formula; method; result
junction between GaSb0.0625As0.9375 and Al0.125In0.875P (substrate: InP(001)); ML-HSE06 with spin–orbit coupling; estimated band gap E_g of In0.875Al0.125P 1.58 eV
junction between GaSb0.625As0.375 and GaAs (substrate: GaSb(001)); ML-HSE06 with spin–orbit coupling; estimated band gap E_g of GaAs 0.261 eV
junction between In0.3125Ga0.6875As0.75Sb0.25 and In0.875Al0.125As0.75P0.25 (substrate: InP(001)); ML-HSE06 with spin–orbit coupling; estimated band gap E_g of In0.875Al0.125As0.75P0.25 0.84 eV
junction between In0.25Al0.125Ga0.625As and AlP0.375As0.625 (substrate: GaAs(001)); ML-HSE06 with spin–orbit coupling; estimated band gap E_g of AlAs0.625P0.375 1.92 eV
In0.4375Ga0.5625As/In0.125Al0.875As on InP(001); ML-HSE06 with spin–orbit coupling; estimated band gap E_g of In0.125Al0.875As 1.69 eV
junction between AlP and Ga0.5625In0.4375As (substrate: GaAs(110)); ML-HSE06 with spin–orbit coupling; estimated band gap E_g of In0.4375Ga0.5625As 0.81 eV
Zn0.875Mg0.125Se/In0.125Al0.125Ga0.75As0.9375Sb0.0625 on In0.9375Al0.0625P(001); ML-HSE06 with spin–orbit coupling; estimated band gap E_g of In0.125Al0.125Ga0.75As0.9375Sb0.0625 0.85 eV
Al0.375Ga0.625N/Mg0.1875Zn0.8125O on GaN(10−10); ML-HSE06 with spin–orbit coupling; estimated band gap E_g of Mg0.1875Zn0.8125O 3.04 eV
junction between Al0.5Ga0.5As0.8125Sb0.1875 and InAs (substrate: GaAs0.9375Sb0.0625(001)); ML-HSE06 with spin–orbit coupling; estimated band gap E_g of InAs 0.363 eV
junction between In0.5625Al0.25Ga0.1875As and In0.5Al0.5As0.875P0.125 (substrate: InAs(110)); ML-HSE06 with spin–orbit coupling; estimated band gap E_g of In0.5Al0.5As0.875P0.125 0.90 eV
AlP/In0.625Al0.0625Ga0.3125As0.625P0.375 on GaP(001); ML-HSE06 with spin–orbit coupling; estimated band gap E_g of In0.625Al0.0625Ga0.3125As0.625P0.375 0.99 eV
junction between GaSb0.375As0.625 and Al0.6875In0.3125As (substrate: InAs(110)); ML-HSE06 with spin–orbit coupling; estimated band gap E_g of In0.3125Al0.6875As 1.02 eV
AlSb/In0.6875Al0.3125As on InAs(110); ML-HSE06 with spin–orbit coupling; estimated band gap E_g of In0.6875Al0.3125As 0.68 eV
junction between Hg0.0625Zn0.9375S0.875Se0.125 and Zn0.875Mg0.125S0.375Se0.5Te0.125 (substrate: GaAs(001)); ML-HSE06 with spin–orbit coupling; estimated band gap E_g of Zn0.875Mg0.125S0.375Se0.5Te0.125 2.36 eV
junction between Ge and Al0.625In0.375P (substrate: GaAs(110)); ML-HSE06 with spin–orbit coupling; estimated band gap E_g of In0.375Al0.625P 2.21 eV
junction between In0.5625Ga0.4375As0.0625Sb0.9375 and GaSb (substrate: GaSb(001)); ML-HSE06 with spin–orbit coupling; estimated band gap E_g of GaSb 0.581 eV
junction between Ga0.875In0.125As and In0.375Al0.625As0.6875Sb0.3125 (substrate: InP(110)); ML-HSE06 with spin–orbit coupling; estimated band gap E_g of In0.375Al0.625As0.6875Sb0.3125 1.29 eV
junction between Ge0.40625Si0.59375 and Ge (substrate: Si0.25Ge0.75(110)); ML-HSE06 with spin–orbit coupling; estimated band gap E_g of Ge 0.65 eV
junction between In0.5625Ga0.4375As0.0625Sb0.9375 and In0.125Al0.875As0.125Sb0.875 (substrate: Al0.5Ga0.5Sb(001)); ML-HSE06 with spin–orbit coupling; estimated band gap E_g of In0.125Al0.875As0.125Sb0.875 1.48 eV
junction between Al0.25In0.75As and AlSb0.6875As0.3125 (substrate: InP(001)); ML-HSE06 with spin–orbit coupling; estimated band gap E_g of AlAs0.3125Sb0.6875 1.33 eV
junction between Mg0.875Hg0.125S and Cd0.5625Zn0.4375S (substrate: GaAs(001)); ML-HSE06 with spin–orbit coupling; estimated band gap E_g of Zn0.4375Cd0.5625S 2.52 eV
junction between Cd0.9375Zn0.0625Te and MgTe0.6875Se0.3125 (substrate: CdTe(001)); ML-HSE06 with spin–orbit coupling; estimated band gap E_g of MgSe0.3125Te0.6875 2.63 eV
Al0.9375Ga0.0625As/In0.375Ga0.625P on GaAs(110); ML-HSE06 with spin–orbit coupling; estimated band gap E_g of In0.375Ga0.625P 1.94 eV
junction between Ga0.5625Al0.4375Sb and Cd0.5625Hg0.4375Se (substrate: GaSb(110)); ML-HSE06 with spin–orbit coupling; estimated band gap E_g of Hg0.4375Cd0.5625Se 0.600 eV